ML estimates for real and hypothetical materials (not calculations).

Formula & Symmetry & System & Method & Remark & Transition level above valence band (0/-1) [eV] \\
\hline
rhombohedral FeOF & R3̄m, no. 166 & V_F center & ML-DD-RSH-CAM & further charges may be stable & 4.89 \\
trigonal Si₃N₄ & P31c, no. 159 & N_Si center & ML-r2SCAN with HSE06 band edges & further charges may be stable & 2.82 \\
monoclinic HfCaSiO₅ & C2/c, no. 15 & V_O center & ML-DD-RSH-CAM & further charges may be stable & 7.38 \\
hexagonal MoSeS & P6₃mc, no. 186 & Hᵢ center & ML-r2SCAN+rVV10 with HSE06 band edges & further charges may be stable & 1.24 \\
tetragonal AlAgGeS₄ & I4̄, no. 82 & Al_Ge center & ML-r2SCAN with HSE06 band edges & further charges may be stable & 0.72 \\
orthorhombic SrIn₂Se₄ (strontium indium selenide) & Fddd, no. 70 & Li_Sr center & ML-DD-RSH-CAM & further charges may be stable & 0.53 \\
triclinic ScGa₃O₆ (scandium gallium oxide) & P1̄, no. 2 & Pd_Sc center & ML-r2SCAN with HSE06 band edges & further charges may be stable & 3.34 \\
monoclinic CaPtGa₂O₅ (calcium platinum gallium oxide) & P2₁/m, no. 11 & V_Pt center & ML-HSE06 hybrid DFT & further charges may be stable & 0.35 \\
orthorhombic Na₂Mg₂NiH₆ (sodium magnesium nickel hydride) & Pnma, no. 62 & V_Na center & ML-r2SCAN with HSE06 band edges & further charges may be stable & 0.43 \\
orthorhombic FeSe₂ (iron selenide) & Pnnm, no. 58 & N_Se center & ML-r2SCAN with HSE06 band edges & further charges may be stable & 0.99 \\
trigonal ordered WSe₁.₅S₀.₅ & P3m1, no. 156 & S_W center & ML-DD-RSH-CAM & further charges may be stable & 0.89 \\
orthorhombic Cu₂MoO₄ (copper molybdenum oxide) & Fddd, no. 70 & Hᵢ center & ML-DD-RSH-CAM & further charges may be stable & 2.62 \\